Formula & Space group & Functional & Bulk modulus [GPa] \\
\hline
Sr3BFe2Ta2O12 & P1 & ML-r2SCAN+U & 153 \\
Ba$_{6}$Al$_{5}$N & R$\bar{3}$c, No. 167 & ML-r²SCAN & 29 \\
Ta3Ga2As & P4132 & ML-r²SCAN & 187 \\
SrHf$_{7}$CoNi$_{11}$ & P6$_{3}$mc, No. 186 & ML-r²SCAN & 138 \\
Ti3AgPb10O14 & P63/mmc & ML-r2SCAN+U & 46 \\
K$_{2}$PtO$_{6}$ & Fm$\bar{3}$m, No. 225 & ML-r²SCAN & 33 \\
YScSnS & C2/m, No. 12 & ML-r²SCAN & 74 \\
Zn$_{2}$GeB$_{4}$Ir$_{4}$RhW$_{2}$ & Fmmm, No. 69 & ML-r²SCAN & 264 \\
Y$_{2}$WN$_{4}$ & P2$_{1}$/m, No. 11 & ML-r²SCAN & 121 \\
Cu$_{2}$V$_{3}$(P$_{5}$TeO$_{20}$)(PO$_{4}$) & P1, No. 1 & ML-r2SCAN+U & 103 \\
Ni$_{2}$Ca$_{3}$Mg & R$\bar{3}$m, No. 166 & ML-r²SCAN & 35 \\
Sc$_{4}$Ru$_{4}$Te & P4/nmm, No. 129 & ML-r²SCAN & 115 \\
Hf$_{2}$Pd$_{9}$Ga & P4/mmm, No. 123 & ML-r²SCAN & 187 \\
Sc$_{2}$FeSb$_{3}$O$_{12}$ & I222, No. 23 & ML-r²SCAN & 187 \\
Zr$_{9}$Ti$_{14}$Mo$_{3}$N$_{34}$ & C2, No. 5 & ML-r²SCAN & 234 \\
Hf3Ti2Fe3SiRh7 & Pmm2 & ML-r²SCAN & 200 \\
Mg3Al & Cmcm & ML-r²SCAN & 47 \\
Fe2Co2VIrGa2 & P-4m2 & ML-r²SCAN & 195 \\
Tb4BiSb2Te & P2/m & ML-r2SCAN+rVV10 & 66 \\
La$_{4}$N$_{3}$As & R$\bar{3}$m, No. 166 & ML-r²SCAN & 100 \\
Sr2MnF6 & P42/mnm & ML-r2SCAN+U & 62 \\
Ca7Rh3O2 & Cmmm & ML-r²SCAN & 66 \\
Na$_{3}$Gd(BH$_{4}$)$_{6}$ & P2$_{1}$/c, No. 14 & ML-r²SCAN & 13 \\
Sc$_{2}$NbPd$_{9}$ & P4/mmm, No. 123 & ML-r²SCAN & 175 \\